Neural-network predictions for real and hypothetical materials (not first-principles results):

We ran ML-r2SCAN meta-GGA on Y5Si3/c-BN(001) and found that its areal energy density of the interface is 2.8 J/m^2.
When Rh on β-Ga2O3(100) is calculated with ML-r2SCAN meta-GGA, the areal energy density of the interface is 2.5 J/m^2.
We ran ML-r2SCAN meta-GGA on Ni2Si/GaAs(100) and found that its areal energy density of the interface is 1.5 J/m^2.
We ran ML-r2SCAN meta-GGA on Re/3C-SiC(100) and found that its areal energy density of the interface is 2.2 J/m^2.
We ran ML-r2SCAN meta-GGA on NiAs/AlN(0001) and found that its areal energy density of the interface is 2.0 J/m^2.
When IrSn2/AlGaN2(0001) is calculated with ML-r2SCAN meta-GGA, the areal energy density of the interface is 1.8 J/m^2.
We ran ML-r2SCAN meta-GGA on Be5Au/AlGaN2(000-1) and found that its areal energy density of the interface is -0.8 J/m^2.
We ran ML-r2SCAN meta-GGA on PtSn/ZnTe(001) and found that its areal energy density of the interface is 0.9 J/m^2.
When NbO/BAs(110) is calculated with ML-r2SCAN meta-GGA, the areal energy density of the interface is -0.3 J/m^2.
When TaB/β-Ga2O3(001) is calculated with ML-r2SCAN meta-GGA, the areal energy density of the interface is 1.5 J/m^2.
When WRh3 on GaAs(110) is calculated with ML-r2SCAN meta-GGA, the areal energy density of the interface is 0.7 J/m^2.
When RhSi/6H-SiC(0001) is calculated with ML-r2SCAN meta-GGA, the areal energy density of the interface is 1.7 J/m^2.
We ran ML-r2SCAN meta-GGA on Ru/AlGaAs2(110) and found that its areal energy density of the interface is 1.3 J/m^2.
We ran ML-r2SCAN meta-GGA on Ti3Cu4/GaN(10-10) and found that its areal energy density of the interface is -0.3 J/m^2.
We ran ML-r2SCAN meta-GGA on Ag/GaP(100) and found that its areal energy density of the interface is 1.0 J/m^2.
When TiSi2/ZnTe(001) is calculated with ML-r2SCAN meta-GGA, the areal energy density of the interface is 1.1 J/m^2.
When Os/ZnS(001) is calculated with ML-r2SCAN meta-GGA, the areal energy density of the interface is 2.5 J/m^2.
We ran ML-r2SCAN meta-GGA on TiSe on GaAs(001) and found that its areal energy density of the interface is 0.7 J/m^2.
We ran ML-r2SCAN meta-GGA on Cu2As/GaN(10-10) and found that its areal energy density of the interface is 1.3 J/m^2.
When ZrCr2/InGaAs2(001) is calculated with ML-r2SCAN meta-GGA, the areal energy density of the interface is -0.2 J/m^2.
We ran ML-r2SCAN meta-GGA on Ni2In3/GaN(10-10) and found that its areal energy density of the interface is 1.7 J/m^2.
We ran ML-r2SCAN meta-GGA on Os on CdZnTe2(001) and found that its areal energy density of the interface is 2.1 J/m^2.
When CaSi on ZnO(0001) is calculated with ML-r2SCAN meta-GGA, the areal energy density of the interface is -3.5 J/m^2.
We ran ML-r2SCAN meta-GGA on LaSi2/β-Ga2O3(001) and found that its areal energy density of the interface is -2.2 J/m^2.
When Mo2B/ZnS(110) is calculated with ML-r2SCAN meta-GGA, the areal energy density of the interface is 1.7 J/m^2.
When RuO2/Ge(100) is calculated with ML-r2SCAN meta-GGA, the areal energy density of the interface is -1.2 J/m^2.
When Hf2Ni/AlGaN2(10-10) is calculated with ML-r2SCAN meta-GGA, the areal energy density of the interface is -0.9 J/m^2.
When LaOs2/InAlAs2(110) is calculated with ML-r2SCAN meta-GGA, the areal energy density of the interface is -0.9 J/m^2.
We ran ML-r2SCAN meta-GGA on WSi2 on BAs(110) and found that its areal energy density of the interface is 2.1 J/m^2.
When TiPt8/AlP(110) is calculated with ML-r2SCAN meta-GGA, the areal energy density of the interface is -0.2 J/m^2.
When Be4B on InGaAs2(001) is calculated with ML-r2SCAN meta-GGA, the areal energy density of the interface is 1.3 J/m^2.
We ran ML-r2SCAN meta-GGA on ZrGa2/ZnO(000-1) and found that its areal energy density of the interface is -2.0 J/m^2.